Surrogate-model predictions

| crystal | system | theory | result |
|---|---|---|---|
| diamond cubic Si | Cr_i-Cr_i pair | estimated HSE06 | binding energy (positive if they attract) (between neutral defects) 0.98 eV |
| sapphire (Al2O3) | As on O's site next to Si on Al's site | estimated HSE06 | binding energy associated with As_O(0) + Si_Al(+1) → As_O–Si_Al(+1) 0.58 eV |